Surrogate-model predictions for known or invented materials.

ML-r2SCAN + spin-orbit coupling gives CsK₂SiF₇ (P4/mbm) a r2SCAN gap with SOC of 7.04 eV.

ML-r2SCAN and HSE06 predicts that TiSiC₂ (Pna2₁) has a (k_t²)_max of 1.88 %.